# A fitted model's guesses for materials that may not exist (not calculations)

At the ML-r²SCAN+rVV10 with HSE06 band edges level, monolayer BiOBr on RhTe2 (remark: this method failed a lab check) shows an n-type barrier height of 0.23 eV.

At the ML-r²SCAN+rVV10 with HSE06 band edges level, the PdTe2/1L ZrNCl contact (remark: this method failed a lab check) shows an n-type barrier height of 0.28 eV.

According to ML-r²SCAN+rVV10 with HSE06 band edges, monolayer BiOI on 1T-TaSe2 (remark: this method failed a lab check) has an n-type barrier height of 0.20 eV.

According to ML-r²SCAN+rVV10 with HSE06 band edges, the CoSi2(110)/1L SnSe2 contact (remark: this method failed a lab check) has an n-type barrier height of 0.29 eV.